Cd$_4$SSe$_3$ (space group Pmm2) by ML-r2SCAN+rVV10 and r2SCAN => maximum squared thickness-shear coupling factor 3 %